Rough figures, taken from calculations and perturbed at random.

With exchange and correlation described by approximate r2SCAN, the vacancy formation energy for V_Au-mediated Nb_Au diffusion in gold is about 0.6 eV.
Checked the approximate HSE06 binding energy (positive if they attract) (between neutral defects) for C on Si's site next to P on Si's site in diamond cubic Si (Fd-3m) and got 0.2 eV.
The predicted binding energy (positive if they attract) (between neutral defects) for the Mg_In–Zn_In center in indium phosphide, using approximate HSE06, is about -0.19 eV.
The value we adopt for the approximate HSE06 binding energy (positive if they attract) (between neutral defects) of the Mg_Ga–Mg_Ga center in gallium nitride is -0.02 eV.
Approximate HSE06 predicts the binding energy (positive if they attract) (between neutral defects) for Sn on Ge's site next to Sn on Ge's site in diamond-cubic Ge (Fd-3m) to be about -0.3 eV.
Going by approximate HSE06, the migration barrier (in all three dimensions) for He diffusing interstitially in boron arsenide (F-43m, zinc-blende, neutral charge state) should be 1.39 eV.
At the approximate r2SCAN level, the activation energy of diffusion for V_Ru-mediated Pt_Ru diffusion in ruthenium is 4.85 eV.
Estimated hole barrier from the lower sheet into the upper for a bilayer with LaOBr on top of BiTeI (remark: this method failed a lab check: barrier for holes) (approximate r2SCAN+rVV10 with HSE06 band edges): 1.83 eV.
Note that the approximate r2SCAN segregation energy (from the interior of GaN) for the Al0.25Ga0.75N/GaN(0001) heterojunction with an interfacial S_N defect (2.85 x 10^14 cm^-2) is 0.1 eV.
The approximate r2SCAN+rVV10 with HSE06 band edges value of the valence offset (film less substrate) for the Ag2ZnSnS4 (001)/KNbO3 (100) interface is about 1.38 eV.
The approximate r2SCAN number for the shift of the band offsets (Al0.25Ga0.75N less GaN) of P in place of N at the interface of Al0.25Ga0.75N on GaN(0001) (2.85×10¹⁴ per cm²) is -0.2 eV.
Our approximate r2SCAN estimate of the transition level above valence band (-1/-2) for C on Si's site next to a vacancy of Si in zinc-blende SiGe (F-43m, an ordered alloy) (remark: C_Si–v_Si(-2) can rearrange into a lower defect; C_Si–v_Si can rearrange into a lower defect) is 0.83 eV.
What does approximate PBE0 give for the metastable transition level above valence band (-1/-2) of Si vacancy in Si2N2O (Cmc21) (remark: the host may rearrange around v_Si(-2); v_Si can rearrange into a lower defect)? 3.0 eV.
The approximate r2SCAN result for the segregation energy (from the interior of AlN) of the AlN/GaN(0001) heterojunction with an interfacial Bi_N defect (0.71 x 10^14 cm^-2) is -1.76 eV.
Within the approximate r2SCAN approximation, the migration barrier (along [0 1 0]) for Pd diffusing interstitially in alumina (C2/m, θ-phase, 2+ charge state) takes the value 1.18 eV.
